Estimates, from a fitted model

For each compound: ML-estimated band gap [electron-volts]; ML-estimated thermal conductivity [W/m·K]; ML-estimated modulus of compression [GPa]; ML-estimated Debye temperature Θ_D [K]
Lu2CoAsO6 2.65 2.68 158 393
Cs3B0.92In0.08S3 3.32 0.54 13.8 134
Rb3S2Tl 2.24 0.82 17.2 135
Cs2TiAg2S3.2O0.8 2.47 0.58 26.4 188
SbP 0.82 9.2 42.0 253
ZnAg2O2 1.76 1.72 102 215
orthorhombic CsPbI2.1Br0.9 (Pnma) 1.95 0.226 13.2 108
Ga2SiSnSe6 1.96 0.86 33.1 201